Surrogate-model predictions

crystal	symmetry	system	method	binding energy of the complex (energy released on pairing) for neutral pair from neutral constituents [eV]
monoclinic gallium(III) oxide	-	As_O–Al_Ga pair	surrogate HSE	-0.16
wurtzite gallium(III) nitride	P6_3mc	Sc_Ga–P_Ga pair	ML-predicted HSE	0.42